Surrogate-model predictions for real and hypothetical materials:

compound & symmetry & functional & interband contribution to ε_2 at 1 eV \\
\hline
Zn2CuIn3 & P-3m1 & ML-r2SCAN meta-GGA & 43.1 \\